Estimates, from a fitted model

Columns: ML-estimated Young's modulus [GPa]; ML-estimated average volume per atom [Å³/atom]; ML-estimated bulk modulus [GPa]; ML-estimated heat of formation [eV atom⁻¹]
Cr₂TeO₇ 272 10.38 190 -1.7
Ti₀.₄₄Ta₀.₄₈V₀.₀₈Os₀.₇₅C₀.₂₅ 356 14.05 290 -0.57
Ce₀.₉₇Tm₀.₀₃ 31.6 32.9 21 -0.08
Mn₂AlGa₂ 136 14.64 90 -0.24
Sm₂Ge₂S₇ 61 23.3 49 -1.3
Mn(FeB)2 315 8.95 220 -0.33
LaCo 45.6 23.2 54 -0.09
TaZrTiGa₅NbS 197 16.42 130 -0.68
SiCu₃InS₄ 82 18.81 80 -0.57
Ti₀.₈₈₅Cr₀.₁₀₉₈Al₀.₀₀₂₂O₀.₀₀₁₈ (space group Im3̄m, No. 229) 98 16.89 110 0.00
ScCu₅ 135 13.52 120 -0.18
Al₀.₃₂Ga₀.₄₈Co₆.₃₂W₀.₈₈ 249 11.60 210 -0.07
NiSb₂Hf 133 20.0 100 -0.58
Sr4BSbO8 110 14.20 100 -2.9
Ca₂CdCuSb₂ 77 25.5 49 -0.73
Ta₀.₉₈Ti₀.₆₈₆Pd₀.₂₉₄V₀.₀₄C₂ 389 10.77 290 -0.68